Machine-learning estimates, not calculations

orthorhombic KAs(010) on a cubic BaSnO3(110) substrate | ML-predicted r2SCAN+rVV10 | work of separation 0.6 J/m2